# Predictions of a model fitted to DFT for possibly hypothetical materials

We ran ML-r2SCAN on orthorhombic Rb₂K₃GaO₄ in Ibam and found that its band gap Eg neglecting spin-orbit coupling (r2SCAN) is 2.71 eV.
When orthorhombic BaInSn₂ in Pnma is calculated with ML-r2SCAN, the interband contribution to ε2 at 2 eV is 24.4.